Machine-learning estimates, not calculations

compound	space group	system	functional	Eb (Lu_Hf⁰ + Sr_Hf⁺ ⇌ (Lu_Hf–Sr_Hf)⁺, energy cost of separating the pair) [eV]
polar orthorhombic HfO2	#29	strontium on the hafnium site paired with lutetium on the hafnium site (SrHf–LuHf)	estimated HSE06 hybrid DFT	0.41